Surrogate-model predictions for materials that may not exist (not simulated directly):

| Crystal | Symmetry | Method | K$_{0}$ [GPa] |
|---|---|---|---|
| trigonal Tl$_{2}$Ag$_{5}$O$_{6}$ | P$\bar{3}$1m, No. 162 | ML-DFT (r2SCAN) | 109 |